largely disordered Sc$_3$Pt/a-Al$_2$O$_3$ interface, with 2 O/nm² at the interface; ML-r2SCAN (remark: a learned potential made the glass; this method failed a lab check); effective work function 3.38 eV
Ni3Tc on amorphous HfO2; ML-r2SCAN (remark: a learned potential made the glass; this method failed a lab check); effective work function 4.31 eV
CrMn/a-Al$_2$O$_3$ interface; ML-r2SCAN (remark: a learned potential made the glass; this method failed a lab check); effective work function 4.17 eV
Y3Pt on amorphous HfO2; ML-r2SCAN (remark: a learned potential made the glass; this method failed a lab check); effective work function 3.28 eV